Estimates for ideal, clean interfaces

According to estimated r²SCAN+rVV10, the NdPt₂(100) [Fd3̄m]/Bi₂SiO₅(110) [Cmc2₁] interface (remark: this method failed a lab check: work of separation) has a separation work of 2.64 J/m2. According to estimated r²SCAN+rVV10, the Ir(111) [Fm3̄m]/LaAlO₃(0001) [R3̄c] interface (remark: this method failed a lab check: work of separation) has a separation work of 1.14 J/m2. According to estimated r²SCAN+rVV10, the W₂B(001) [I4/mcm]/BeTe(110) [F4̄3m] interface (remark: this method failed a lab check: work of separation) has a separation work of 2.35 J/m2. According to estimated r²SCAN+rVV10, the Zr₃AlN(001) [Cmcm]/TiN(100) [Fm3̄m] interface has a separation work of 1.94 J/m2. At the estimated r²SCAN+rVV10 level, the Cu(100) [Fm3̄m]/TaRu(110) [P4/mmm] interface shows a separation work of 3.9 J/m2. At the estimated r²SCAN+rVV10 level, the Zr(0001) [P6₃/mmc]/RbSmO₂(101̄4) [R3̄m] interface (remark: this method failed a lab check: work of separation) shows a separation work of 1.44 J/m2. According to estimated r²SCAN+rVV10, the Y₃TaO₇(010) [C222₁]/Li₃N(101̄0) [P6/mmm] interface has a separation work of 1.9 J/m2. According to estimated r²SCAN+rVV10, I4/mcm Ta2Si(211) on F-43m BP(100) (remark: this method failed a lab check: work of separation) has a separation work of 3.84 J/m2. According to estimated r²SCAN+rVV10, the CuAl₂(101) [I4/mcm]/CaSnF₆(011̄2) [R3̄] interface (remark: this method failed a lab check: work of separation) has a separation work of 0.61 J/m2. According to estimated r²SCAN+rVV10, P-6m2 WN(0001) on P63mc Ru7B3(0001) has a separation work of 6.84 J/m2. According to estimated r²SCAN+rVV10, the TiSi₂(021) [Cmcm]/WSi₂(101) [I4/mmm] interface has a separation work of 2.76 J/m2. At the estimated r²SCAN+rVV10 level, the VRh₃(111) [Pm3̄m]/NdAlO₃(0001) [R3̄c] interface (remark: this method failed a lab check: work of separation) shows a separation work of 1.63 J/m2.